Estimates from a network trained on simulations

When the 4H-SiC/a-B0.7La0.3O1.5 interface is calculated with ML-r2SCAN with hybrid band edges (remark: a learned potential made the glass; this method failed a lab check), the conduction band offset (CBO, barrier for electrons) is 2.16 eV.